Estimated by a model fitted to DFT

## α-Al2O3 [R-3c], F on O's site next to In on Al's site
ML-DFT-HSE06 results
pairing energy (positive means attraction) for neutral pair from neutral constituents: 1.25 eV

## anatase TiO2 [I4_1/amd, No. 141], scandium–iron complex (Sc(Ti)–Fe(i))
ML-estimated DFT-HSE06 results
pairing energy (positive means attraction) for neutral pair from neutral constituents: 3.01 eV

## wurtzite ZnO [P63mc], Ca on Zn's site next to Mg on Zn's site
surrogate DFT-HSE06 results
pairing energy (positive means attraction) for (Ca(Zn)–Mg(Zn))^{×} from Ca(Zn)^{×} + Mg(Zn)^{×}: -0.02 eV

## 4H-SiC [P6_3mc, No. 186], diffusion of silicon-site hydrogen via silicon vacancies, +1 charge state
estimated DFT-HSE06 results
migration barrier: 4.54 eV